Machine-learning estimates, not calculations

formula, space group, case, method, migration barrier [eV]
SiC, -, "O on Si moving with a neighbouring V_Si [-1], 3C", ML-HSE06, 6.4
hafnium(IV) oxide, "P21/c, monoclinic", "vanadium diffusing interstitially, monoclinic, charge state +5", surrogate HSE06, 2.2